Estimates, from a fitted model

compound | ML-estimated Debye temperature θ_D [K]
Ca<sub>2</sub>CuTe<sub>0.5</sub>W<sub>0.5</sub>O<sub>6</sub>: 460
LaScAsO: 320
Cd0.8Pb0.2Te: 150
RbTe0.28Se3.72Ir2: 180
GdZn2Pd5: 280
MoBe: 590
Li<sub>0.88</sub>Nb<sub>3</sub>O<sub>0.61</sub>N<sub>3.39</sub>: 460
CoPb: 250
LaIrP5 (space group P4/mmm): 390
LuOs<sub>3</sub>P<sub>2</sub>: 300
Ni<sub>3</sub>P<sub>4</sub>Au: 350
Mg2Sn0.99Ge0.01: 340
SrCo<sub>2</sub>Ir<sub>9</sub>: 320
Zr<sub>0.75</sub>Hf<sub>0.25</sub> (space group P6<sub>3</sub>/mmc): 250
CeSn<sub>2</sub>: 210
MgSi2Te3: 240
TbSiAu: 290
Cu<sub>2</sub>Ni<sub>2</sub>Nb<sub>2</sub>O<sub>9</sub>: 450
SrPdSb<sub>2</sub>: 230
CsMn<sub>2</sub>Se<sub>2</sub>: 180
SrCu2Pd2: 260
V<sub>0.75</sub>Ni<sub>0.25</sub>As: 390
Na<sub>2</sub>SrAs<sub>2</sub>: 270
Sm<sub>3</sub>CrP<sub>5</sub>: 330